Estimates, from a fitted model

# ML-estimated ε_∞; ML-estimated mean atomic volume [Å³]; ML-estimated formation enthalpy [eV/atom]
monoclinic BiDy3O6 [C2]: 4.41 15.0 -3.16
Tl2Cd3Se4: 7.7 27 -0.56
Cs2NbI2Cl5: 3.71 35 -1.65
Mg0.86Fe0.14O: 3.23 9.6 -2.84
Ag1.75Cu0.03Se: 10.8 21 -0.13
KCuHgSnS4: 6.2 24 -0.63
tetragonal CrGaSe2 [I-42d]: 8.6 22 -0.69
CoAs1.7Ge0.3: 26.7 15.7 -0.30